Estimated by a model fitted to DFT

Compound; Method; Remark; W_sep [J/m2]
hexagonal Co(10-10) on a PbCl2(001) substrate; surrogate r2SCAN+rVV10; this method failed a lab check: work of separation; 1.11
K(110)/In2O3(11−20) (corundum structure); surrogate r2SCAN+rVV10; this method failed a lab check: a work of adhesion's change between two substrates; 1.12